Within ML-HSE06, N incorporated on the Fr sublattice in FrPbAs [R3m] (remark: further charges may be stable) is found to have a transition level above valence band (0/-1) of 0.4 eV. F-terminated diamond(110) with a RuO2 overlayer was studied in ML-r²SCAN with HSE06 band edges (remark: this method failed a lab check), where its electron barrier equals 1.8 eV. MgPdF6 [R-3m] was studied in ML-r²SCAN+U+rVV10, where its hole mass equals 4 m_e. An isolated In solute atom in body-centered cubic vanadium metal was studied in ML-r2SCAN, where its heat of solution from its element equals 0.2 eV.